# Surrogate-model predictions for materials that may not exist (not simulated directly)

ML-r2SCAN+rVV10 run on amorphous silicon-carbon-hydrogen (80 at.% Si, 10 at.% C and 10 at.% H, 2.818 g/cc) (remark: a learned potential made the glass) finished: elastic modulus (E) = 162 GPa
ML-r2SCAN+rVV10 run on a-As21Se13Si31Te35 (remark: a learned potential made the glass) finished: elastic modulus (E) = 21.3 GPa
ML-r2SCAN+rVV10 run on a-Hf0.66La0.18Ca0.12Al0.04O1.77 (remark: a learned potential made the glass) finished: elastic modulus (E) = 120 GPa
ML-r2SCAN+rVV10 run on amorphous Ta42Nb34La18Bi6 oxide (remark: a learned potential made the glass) finished: elastic modulus (E) = 76 GPa
ML-r2SCAN+rVV10 run on a-SiAlOxNy (Si:Al = 61:39, O:N = 51:49) (remark: a learned potential made the glass) finished: elastic modulus (E) = 177 GPa
ML-r2SCAN+rVV10 run on a-As23Ge43Se34 (remark: a learned potential made the glass) finished: elastic modulus (E) = 35.7 GPa
ML-r2SCAN+rVV10 run on amorphous In24Te6Se65S5 (remark: a learned potential made the glass) finished: elastic modulus (E) = 24.6 GPa
ML-r2SCAN+rVV10 run on amorphous As62N21Al17 oxide (remark: a learned potential made the glass) finished: elastic modulus (E) = 50.1 GPa
ML-r2SCAN+rVV10 run on a-Hf18Sb56Se26 (remark: a learned potential made the glass) finished: elastic modulus (E) = 38.4 GPa
ML-r²SCAN run on B21Fe68Nb11 amorphous alloy (remark: a learned potential made the glass; the modulus is about 15% above a fully relaxed glass's) finished: elastic modulus (E) = 173 GPa
ML-r2SCAN+rVV10 run on amorphous Si51B35P14 oxide (remark: a learned potential made the glass) finished: elastic modulus (E) = 46.9 GPa
ML-r2SCAN+rVV10 run on a-Ta0.91Sc0.09O2.41 (remark: a learned potential made the glass) finished: elastic modulus (E) = 93 GPa